According to ML-DFT-r2SCAN, Ba₂Cu₂O₅ [Pbam] has a vibrational contribution to the free energy at 600 K of -96 meV per atom.

According to ML-DFT-r2SCAN, CaZn₂(O₂)(AsO₄)₂ [C2/c] has a vibrational contribution to the free energy at 600 K of -68 meV per atom.

At the ML-DFT-r2SCAN level, La3PdO7 [Cmcm] shows a vibrational contribution to the free energy at 600 K of -87 meV per atom.

At the ML-DFT-r2SCAN level, Y₃InSnS₇ [P6₃] shows a vibrational contribution to the free energy at 600 K of -153 meV per atom.

According to ML-DFT-r2SCAN, Pd₃Bi₂S₂ [C2/m] has a vibrational contribution to the free energy at 600 K of -209 meV per atom.

According to ML-DFT-r2SCAN, Ag2PbO2 [C2/c] has a vibrational contribution to the free energy at 600 K of -161 meV per atom.

At the ML-r2SCAN+rVV10 level, Fr₄SiSe₄ [Cc] shows a vibrational contribution to the free energy at 600 K of -264 meV per atom.

At the ML-DFT-r2SCAN level, Sr₂InO₃F [P4/nmm] shows a vibrational contribution to the free energy at 600 K of -114 meV per atom.